Estimates, from a fitted model

ML-estimated elastic modulus E [GPa]
Ti$_3$BON = 380
Ti$_5$P$_3$ = 210
LaGe$_3$ = 100
DyIrB (space group Pnma) = 140
AsPSe = 30
Pd$_{0.87}$Ir$_{0.13}$ = 170
Mo$_3$ZrC$_2$ = 310
La$_{0.33}$Ho$_{2.67}$NbO$_7$ = 190
Fe$_2$B$_4$Au = 280
TbBiCr2O9 = 80
V$_3$C$_2$ (space group Pnma) = 400
Co4C = 190
Mn$_{0.79}$Zn$_{3.21}$ = 130
MgH6C5N8 = 23
Li$_{0.95}$Cu$_{0.05}$ = 11
Nb$_{7.91}$Co$_{5.09}$ = 220
Zr$_{0.93}$Y$_{0.07}$O$_{1.926}$ = 220
SrSm$_2$Ga$_2$O$_7$ = 210
TaN$_{0.1446}$C$_{0.8194}$ = 490
CsH12B3N2 = 16
Ta0.67Fe0.33 = 250
Ta$_{0.3636}$Nb$_{0.5454}$B$_2$ = 541
Ga$_{0.66}$Ni$_{0.34}$Co = 190
BaSO$_3$ (barium sulphite) = 62
Zr$_6$AlSiC$_4$ (space group P6$_3$/mmc) = 280
KZn0.99Ga0.01As = 58
FeSnCu2 = 130
Pt0.1Rh0.9 = 330
Ta$_2$S$_5$ = 70
Ti0.83W0.17C = 500
Ir$_6$Sn$_5$ = 190
NbVSi = 300